Machine-learning estimates, not calculations

Task: estimate the ML-predicted r2SCAN+rVV10 result for a PtP₂ (100)/CuBr (110) junction.
Answer: separation work 0.9 J m⁻²

Q: What does ML-predicted r2SCAN+rVV10 give for a PbSe (110)/Ga₂Se₃ (010) junction?
A: The separation work is 0.6 J m⁻².

Task: estimate the ML-predicted r2SCAN+rVV10 result for the Ir (001)/B-terminated ReB₂ (0001) (rhenium diboride type) interface (remark: this method has passed no lab check, and failed one on pairs that react).
Answer: ideal work of separation (W_sep) 4.4 J m⁻²

Q: What does ML-predicted r2SCAN+rVV10 give for a Zr₃Al₃C₅ (0001)/HgCdO₂ (010) junction (remark: this method failed a lab check: work of separation)?
A: The separation work is 3.1 J m⁻².

Q: What does ML-predicted r2SCAN+rVV10 give for an InBO₃ (10-14)/MgCO₃ (10-14) junction?
A: The separation work is 1.7 J m⁻².

Q: What does ML-predicted r2SCAN+rVV10 give for a ZrIr₃ (100)/ZrMo₂ (111) junction?
A: The separation work is 6.2 J m⁻².

Q: What does ML-predicted r2SCAN+rVV10 give for the Ti (0001)/CaMoO₄ (112) (scheelite type) interface (remark: this method failed a lab check: a work of adhesion's change between two substrates)?
A: The ideal work of separation (W_sep) is 3.2 J m⁻².

Q: What does ML-predicted r2SCAN+rVV10 give for a Zr₅Te₄ (100)/Pt₃Si (10-1) junction?
A: The separation work is 1.7 J m⁻².

Task: estimate the ML-predicted r2SCAN+rVV10 result for Be(0001) on KCl(001) (rock salt structure) (remark: this method failed a lab check: a work of adhesion's change between two substrates).
Answer: ideal work of separation (W_sep) 0.3 J m⁻²

Q: What does ML-predicted r2SCAN+rVV10 give for Cu(111) on BaF2(110) (fluorite structure) (remark: this method failed a lab check: a work of adhesion's change between two substrates)?
A: The ideal work of separation (W_sep) is 0.4 J m⁻².

Task: estimate the ML-predicted r2SCAN+rVV10 result for a TaC (100)/ThNiSn (110) junction (remark: this method failed a lab check: work of separation).
Answer: separation work 2 J m⁻²

Q: What does ML-predicted r2SCAN+rVV10 give for a bcc W (110)/LiTl (111) junction?
A: The separation work is 2.4 J m⁻².

Task: estimate the ML-predicted r2SCAN+rVV10 result for a TiSb₂ (110)/trigonal GeO₂ (10-10) junction (remark: this method failed a lab check: work of separation).
Answer: separation work 2.8 J m⁻²

Q: What does ML-predicted r2SCAN+rVV10 give for a LaCu₂ (10-11)/ZrGe₂ (010) junction?
A: The separation work is 2.7 J m⁻².

Q: What does ML-predicted r2SCAN+rVV10 give for an AlB2-type YSi₂ (11-20)/rhombohedral Al₂O₃ (11-23) junction (remark: this method failed a lab check: work of separation)?
A: The separation work is 1.3 J m⁻².

Task: estimate the ML-predicted r2SCAN+rVV10 result for P63/mmc Ru(10-10) on Cmcm AgCuS(010) (remark: this method failed a lab check: work of separation).
Answer: separation work 2.9 J m⁻²

Task: estimate the ML-predicted r2SCAN+rVV10 result for a Cd (10-10)/NbP (001) junction.
Answer: separation work 2.7 J m⁻²

Q: What does ML-predicted r2SCAN+rVV10 give for Pnnm RuAs2(010) on R-3 Y6WO12(11-20)?
A: The separation work is 1.1 J m⁻².

Task: estimate the ML-predicted r2SCAN+rVV10 result for a HfSi₂ (021)/Bi₂GeO₅ (110) junction (remark: this method failed a lab check: work of separation).
Answer: separation work 1.2 J m⁻²

Task: estimate the ML-predicted r2SCAN+rVV10 result for a CuScO₂ (11-20)/AlInN₂ (100) [wurtzite (11-20)] junction.
Answer: separation work 1.8 J m⁻²

Q: What does ML-predicted r2SCAN+rVV10 give for a TiAl₃ (112)/ThTe (110) junction?
A: The separation work is 2 J m⁻².

Task: estimate the ML-predicted r2SCAN+rVV10 result for Fm-3m Cu(111) on Fm-3m Mg2Si(110) (remark: this method failed a lab check: work of separation).
Answer: separation work 2.3 J m⁻²

Task: estimate the ML-predicted r2SCAN+rVV10 result for a WSi₂ (110)/tetragonal YSi₂ (103) junction.
Answer: separation work 2.4 J m⁻²

Q: What does ML-predicted r2SCAN+rVV10 give for a Ta₂Se (001)/V₂AlC (0001) junction?
A: The separation work is 2.3 J m⁻².